As1 Bi1 Ca2 O6 (Cmc2$_1$), tin-for-bismuth substitution
functional: ML-DD-RSH-CAM
remark: further charges may be stable
transition level above valence band (0/-1): 3.31 eV

amorphous As24Ge14Si14S40Te8
functional: an ML model of a learned potential
density: 3.13 g/cm³

gold(111)/TiO2-terminated cubic perovskite-type barium titanate (001)
functional: ML-r2SCAN+rVV10 with HSE06 band edges
electron barrier: 0.54 eV

amorphous Fe79P11Si4Cr6
functional: ML-DFT-r2SCAN
remark: a learned potential made the glass
formation energy: -0.01 eV/atom